Estimates, from a fitted model

Columns: ML-estimated band gap [electron volts]; ML-estimated atomic volume [Å³]; ML-estimated melting point T_m [K]; ML-estimated compression modulus [GPa]
Al₄SnSe₇ 2.9, 26.0, 1255, 29.2
Cu₀.₀₅Ir₀.₉₅Se₂ 0.8, 19.58, 1484, 105
ReGe₄H₈Cl₄O₂ 3.5, 16.66, 416, 11.7
FeSb(SO₃)₃ 2.8, 14.14, 720, 33.5
Sn₀.₉₅In₀.₀₃₈Li₀.₀₀₂Ga₀.₀₄Te 0.31, 31.8, 900, 36.0
Yb₂BeS₄ 2.5, 20.9, 1771, 76
Pb₀.₉Cu₀.₁Te 0.37, 32.3, 996, 35.6
ErCsCdSe₃ 2.5, 30.8, 1426, 25.4
Sb₀.₈₅Au₀.₁₅TeI 0.9, 35.8, 671, 20.6
I-42d CuIn₀.₂₂Ga₀.₇₈Se₂ 1.5, 22.3, 1253, 64
Fm-3m Ba₂FeSbO₆ 2.1, 13.37, 1951, 161
Ba5CaS6 3.6, 30.7, 2132, 48.9
Sb₂Se₂.₈₅S₀.₁₅ 1.2, 27.0, 828, 29.5
BaTm₀.₂Y₀.₈CuAs₃ 0.46, 23.9, 1536, 61
LiHg₂AlS₄ 2.4, 22.2, 1161, 51
EuZnPSO₄ 2.7, 13.84, 1370, 94